{"compound": "amorphous Ti57Si43 oxynitride with 37% N", "method": "an ML model of a learned potential", "density [g/cm³]": 3.62}
{"compound": "amorphous Ge55Si10Se12S23", "method": "an ML model of a learned potential", "density [g/cm³]": 3.91}
{"compound": "amorphous La46Si41Sr8Y5 oxynitride with 22% N", "method": "an ML model of a learned potential", "density [g/cm³]": 4.88}
{"compound": "amorphous As34Sb15Te11S40", "method": "an ML model of a learned potential", "density [g/cm³]": 4.04}